Within ML-r²SCAN, half-Heusler DyPtSb is found to have a VB1–VB2 splitting of 0.000 eV.
Within ML-r²SCAN, tetragonal Ba3Zn12GeIrPt15 [P4/mmm] is found to have an energy of the lowest plasmon mode of 12.4 eV.
Within ML-r²SCAN+rVV10, monoclinic Rb2SrCaBr6 [P2_1/c] is found to have a predicted minimum direct band gap with spin-orbit coupling of 5.14 eV.
Within ML-r²SCAN shifted to the HSE06 gap, orthorhombic Na2NiOS [Cmc2_1] is found to have a refractive index n in the crystallographic c direction at λ = 589 nm of 2.10.
the Y2O3 (110)/Ir (111) interface was studied in ML-r²SCAN+rVV10 (remark: this method failed a lab check), where its contact angle θ equals 119 °.
orthorhombic KAlSe2 [Fddd] was studied in ML-r²SCAN+SOC, where its spin-splitting energy ΔE (VB) equals 0.00 meV.
Within ML-r²SCAN, a neutral Se vacancy in RbLaVSbSe6 [P42/mnm] is found to have a change in total cell magnetization due to one vacancy of 0.006 μB.
Within ML-r²SCAN, rhombohedral Y3Ti5MnMoPd4 [R-3m] is found to have a density of states at the Fermi level of 0.79 per eV per atom.
Within ML-r²SCAN+rVV10 shifted to the HSE06 gap, rhombohedral Al7Te10 [R32] is found to have a lowest photon energy with direct absorption coefficient α_dir ≥ 10 μm⁻¹ of 2.94 eV.
trigonal Mn3Mo10W5C18 [P-3m1] was studied in ML-r²SCAN, where its stiffness coefficient c13 equals 170 GPa.
Within ML-r²SCAN, Y7S [Fm-3m] is found to have a real dielectric function ε1(633 nm) of -2.9.
Within ML-r²SCAN, orthorhombic Y2InCu15Pt7 [Pnma] is found to have an interband part of Im ε(ω) at a photon energy of 3 eV of 11.9.
PdAgF6 [P-1] was studied in ML-r²SCAN, where its stiffness coefficient c11 equals 59 GPa.
monoclinic rubidium molybdate was studied in ML-HSE06, where its refractive index equals 1.594.
Within ML-r²SCAN, rhombohedral Ce6Zr2In13Co2 [R-3m] is found to have an interband part of Im ε(ω) at a photon energy of 0.75 eV of 48.9.